Cs$_2$PdBr$_6$ (space group Fm-3m) was studied in ML-r2SCAN+rVV10, where its m$_e$* equals 0.55 m₀.